# Properties predicted by machine learning for possibly hypothetical materials (not calculations)

Calculations on Y$_{2}$TaMg$_{6}$ (P$\bar{1}$, No. 2) with ML-r²SCAN yield an imaginary part of the dielectric constant at a wavelength of 633 nm of 19.5.

With ML-r²SCAN, we obtain for Zr2Co5GeB2 (P4/mbm) an imaginary part of the dielectric constant at a wavelength of 633 nm of 20.2.

Calculations on YbSr (Pnma, No. 62) with ML-r²SCAN yield an imaginary part of the dielectric constant at a wavelength of 633 nm of 10.9.

Calculations on SrMg$_{5}$ (F$\bar{4}$3m, No. 216) with ML-r²SCAN yield an imaginary part of the dielectric constant at a wavelength of 633 nm of 9.9.

Calculations on Pt$_{2}$CaAl (Cmmm, No. 65) with ML-r²SCAN yield an imaginary part of the dielectric constant at a wavelength of 633 nm of 15.0.

Calculations on Au$_{5}$Zn$_{2}$In (Cmmm, No. 65) with ML-r²SCAN yield an imaginary part of the dielectric constant at a wavelength of 633 nm of 16.2.

Calculations on LaZnPRh (P4$_{2}$/mmc, No. 131) with ML-r²SCAN yield an imaginary part of the dielectric constant at a wavelength of 633 nm of 14.4.

Calculations on La$_{3}$Co$_{2}$Ga$_{7}$ (R$\bar{3}$m, No. 166) with ML-r²SCAN yield an imaginary part of the dielectric constant at a wavelength of 633 nm of 27.8.

Calculations on ZrPd$_{8}$ (I4/mmm, No. 139) with ML-r²SCAN yield an imaginary part of the dielectric constant at a wavelength of 633 nm of 21.2.

Calculations on La4Cu3Ag (Pmm2) with ML-r²SCAN yield an imaginary part of the dielectric constant at a wavelength of 633 nm of 12.5.

Calculations on ZrP$_{2}$Se (Pm, No. 6) with ML-r2SCAN+rVV10 yield an imaginary part of the dielectric constant at a wavelength of 633 nm of 10.8.

Calculations on Er$_{3}$Ni$_{6}$Al$_{2}$ (Im$\bar{3}$m, No. 229) with ML-r²SCAN yield an imaginary part of the dielectric constant at a wavelength of 633 nm of 27.0.

Calculations on TiTa$_{4}$Re$_{4}$Os (Amm2, No. 38) with ML-r²SCAN yield an imaginary part of the dielectric constant at a wavelength of 633 nm of 30.0.

Calculations on HoNiSi2 (Cmcm) with ML-r²SCAN yield an imaginary part of the dielectric constant at a wavelength of 633 nm of 16.9.

Calculations on Rb$_{3}$Sc$_{3}$CrSn$_{3}$Se$_{7}$ (R$\bar{3}$m, No. 166) with ML-r2SCAN+rVV10 yield an imaginary part of the dielectric constant at a wavelength of 633 nm of 5.5.

Calculations on La2Au4Zn3Os (I4mm) with ML-r²SCAN yield an imaginary part of the dielectric constant at a wavelength of 633 nm of 18.7.